Approximate values from a learned model for materials that may not exist (not first-principles results):

Task: estimate the ML-r2SCAN result for CaLaInGa in R-3m (remark: without LO-TO splitting).
Answer: top zone-centre optical mode 176 cm-1

Task: estimate the ML-r²SCAN+rVV10 result for amorphous Y50Al36Sc14 oxynitride with 45% N (remark: a learned potential made the glass).
Answer: gravimetric density 4.3 g/cm^3

Task: estimate the ML-r²SCAN+rVV10 result for glassy 68.2SiO2–15.6B2O3–16.2HfO2 (mol%) (remark: a learned potential made the glass).
Answer: Young's modulus E 56 GPa

Task: estimate the ML-r2SCAN result for a neutral Pd vacancy in Pd6Cu2Au in Fmmm (Pd-rich).
Answer: E_form 1.0 eV